Estimated by a model fitted to DFT

We ran ML-predicted r²SCAN+rVV10 on face-centered cubic Ag(111) deposited on L12 ThRh3(110) and found that its work of interfacial separation is 2.71 J m⁻².
When R3m GeTe(11-20) on P6222 CrSi2(10-10) is calculated with ML-predicted r²SCAN+rVV10, the work of interfacial separation is 1.94 J m⁻².
We ran ML-predicted r²SCAN+rVV10 on Zr(0001) in contact with wurtzite-structured ZnO(11−20) (remark: this method failed a lab check: a work of adhesion's change between two substrates) and found that its work of separation (WoS) is 3.85 J m⁻².
When TiSi2(111) [Fddd] deposited on hexagonal Mg(10-11) is calculated with ML-predicted r²SCAN+rVV10, the work of interfacial separation is 1.6 J m⁻².
When cubic Mo3Ga(100) deposited on tetragonal TiGa3(001) is calculated with ML-predicted r²SCAN+rVV10, the work of interfacial separation is 4.01 J m⁻².
When bcc Mo(100) deposited on hexagonal Ti2AlC(0001) is calculated with ML-predicted r²SCAN+rVV10, the work of interfacial separation is 4.38 J m⁻².
When Pbcn FeAl3Si2(001) on Fd-3m HfW2(100) is calculated with ML-predicted r²SCAN+rVV10, the work of interfacial separation is 4.75 J m⁻².
We ran ML-predicted r²SCAN+rVV10 on hexagonal Ru(10-10) deposited on hexagonal Cr2AlC(10-10) and found that its work of interfacial separation is 3.77 J m⁻².